Approximate values from a learned model for real and hypothetical materials

## Ba2MnPuS5 (space group Cmc2_1)
ML-r²SCAN+rVV10 results
hole mass: 4 m_e

## Ga2P2HCl (space group Pmn2_1)
ML-r²SCAN+rVV10 results
hole mass: 0.8 m_e

## indium selenoiodide (InSeI) (space group P2_1/c)
ML-r²SCAN+rVV10 results
hole mass: 1.6 m_e

## CdGa4Sb4S (space group Cm)
ML-r²SCAN+rVV10 results
hole mass: 0.28 m_e

## PtTa16Mo7O48 (space group Cm)
ML-r²SCAN+U results
hole mass: 8 m_e

## CsTlBr2 (space group R-3m)
ML-r²SCAN+rVV10 results
hole mass: 2.1 m_e

## BaHSi2B2O8F (space group Cm)
ML-r2SCAN results
hole mass: 5 m_e

## C9H18N4O2 (space group P-1)
ML-r2SCAN results
hole mass: 10 m_e

## Ba3Gd6PuV4O24 (space group P3)
ML-r2SCAN results
hole mass: 15 m_e

## MgTeS3 (space group P6_3)
ML-r²SCAN+rVV10 results
hole mass: 1.4 m_e

## Sr7NiSn8O24 (space group P4mm)
ML-r2SCAN results
hole mass: 3 m_e

## CsSbO4 (space group I4_1/amd)
ML-r2SCAN results
hole mass: 10 m_e

## LiH3F4 (space group R-3c)
ML-r²SCAN+rVV10 results
hole mass: 8 m_e

## Tl2NpCl6 (space group P21/c)
ML-r²SCAN+rVV10 results
hole mass: 13 m_e

## CsZr2N3 (space group P-6m2)
ML-r2SCAN results
hole mass: 1.0 m_e

## Cs3TaSe4 (space group Pnma)
ML-r²SCAN+rVV10 results
hole mass: 4 m_e